Estimated by a model fitted to DFT

According to ML-predicted r2SCAN+rVV10, P4/mmm Ba2Nb5O9 (001) covered by P63/mmc cobalt (0001) has a work of separation W_sep of 1.87 J/m².
At the ML-predicted r2SCAN+rVV10 level, P-3m1 neodymium oxide (01-11) covered by I4/mmm SrGa4 (101) (remark: this method failed a lab check: work of separation) shows a work of separation W_sep of 1.11 J/m².
At the ML-predicted r2SCAN+rVV10 level, Ibam silicon diselenide (010) covered by R-3m diyttrium carbide (10-14) (remark: this method failed a lab check: work of separation) shows a work of separation W_sep of 2.07 J/m².
At the ML-predicted r2SCAN+rVV10 level, Fd-3m TiW(100) [bcc (100)] on Fd-3m LaNi2(111) shows a work of separation W_sep of 2.97 J/m².
At the ML-predicted r2SCAN+rVV10 level, P-3m1 CaZn2P2 (0001) covered by Pm-3m thorium monotelluride (110) (remark: this method failed a lab check: work of separation) shows a work of separation W_sep of 1.08 J/m².
At the ML-predicted r2SCAN+rVV10 level, P-3m1 Ge2As2Te5 (0001) covered by I-42d silica (110) shows a work of separation W_sep of 0.61 J/m².
At the ML-predicted r2SCAN+rVV10 level, F-43m copper(I) iodide (100) covered by Imma BaAg2 (011) (remark: this method failed a lab check: work of separation) shows a work of separation W_sep of 0.9 J/m².
According to ML-predicted r2SCAN+rVV10, I-42d magnesium germanium arsenide (001) covered by P213 cobalt monosilicide (100) (remark: this method failed a lab check: work of separation) has a work of separation W_sep of 2.05 J/m².
According to ML-predicted r2SCAN+rVV10, Pt3Sn(111) on Ti-ended Ti3SiC2(0001) (312 MAX structure) (remark: this method has passed no lab check, and failed one on pairs that react) has a work of separation W_sep of 5.01 J/m².
According to ML-predicted r2SCAN+rVV10, Pnnm calcium chloride (110) covered by Pm-3m NdCd (100) (remark: this method failed a lab check: work of separation) has a work of separation W_sep of 0.57 J/m².
According to ML-predicted r2SCAN+rVV10, Fm-3m barium magnesium tungstate (100) covered by Fm-3m erbium arsenide (100) (remark: this method failed a lab check: work of separation) has a work of separation W_sep of 1.81 J/m².
According to ML-predicted r2SCAN+rVV10, Zr(0001) on Mo-ended MoB2(0001) (rhombohedral MoB2 structure) (remark: this method has passed no lab check, and failed one on pairs that react) has a work of separation W_sep of 4.15 J/m².